Approximate values: calculated results with some random noise added.

Q: What is the approximate DFT-r2SCAN segregation energy (from the interior of Si) for the Si/Si$_{0.75}$Ge$_{0.25}$(001) heterostructure with Ga replacing an interfacial Ge or Si atom (1.66·10¹⁴ at./cm²) (remark: the alloy is an ordered stand-in)? A: about -0.12 eV.
Going by approximate DFT-r2SCAN, the segregation energy (from the interior of In0.5Ga0.5As) for the In$_{0.5}$Al$_{0.5}$As/In$_{0.5}$Ga$_{0.5}$As(001) heterojunction with an interfacial Te_As defect (0.72·10¹⁴ at./cm²) should be about 0.09 eV.
For a system consisting of tin replacing germanium or silicon at the interface of Si$_{0.5}$Ge$_{0.5}$ grown on (001)-oriented germanium (1.55·10¹⁴ at./cm²) (remark: the alloy is an ordered stand-in), the approximate DFT-HSE06 segregation energy (from the interior of Si0.5Ge0.5) is -0.02 eV.
Approximate DFT-r2SCAN | an interstitial Br atom at the Si$_{0.5}$Ge$_{0.5}$-on-Si(111) interface (1.95·10¹⁴ at./cm²) (remark: another sort of site lies lower; the alloy is an ordered stand-in) | segregation energy (from the interior of Si) | -0.3 eV
In the approximate DFT-HSE06 description of the In$_{0.25}$Ga$_{0.75}$N/GaN(0001) heterojunction with an interfacial H interstitial (2.85·10¹⁴ at./cm²), the segregation energy (from the interior of In0.25Ga0.75N) is -0.05 eV.
With exchange and correlation described by approximate DFT-HSE06, the segregation energy (from the interior of Si) for Tl replacing Ge or Si at the interface between Ge and the Si(110) substrate (1.59·10¹⁴ at./cm²) is about -0.35 eV.
In the case of Li as an interstitial at the interface of Ge on Si(001) (1.69×10¹⁴ per cm²), the segregation energy (from the interior of Ge) from approximate DFT-r2SCAN is about -0.10 eV.
The predicted segregation energy (from the interior of Si0.75Ge0.25) for the Si/Si$_{0.75}$Ge$_{0.25}$(001) heterostructure with B replacing an interfacial Ge or Si atom (1.66·10¹⁴ at./cm²) (remark: the alloy is an ordered stand-in), using approximate DFT-r2SCAN, is about 0.0 eV.
Here the segregation energy (from the interior of Si) for Cl in an interfacial interstitial site of the Ge-on-Si(001) heterostructure (0.84·10¹⁴ at./cm²) (remark: another sort of site lies lower) is given by approximate DFT-r2SCAN as about 0.0 eV.
With approximate DFT-r2SCAN, the segregation energy (from the interior of Si) for C replacing Ge or Si at the interface between Ge and the Si(001) substrate (0.84·10¹⁴ at./cm²) is -0.03 eV.
The approximate DFT-HSE06 number for the segregation energy (from the interior of Si) of carbon occupying the silicon site at the interface of GaP grown on (001)-oriented silicon (1.69·10¹⁴ at./cm²) is about -0.40 eV.
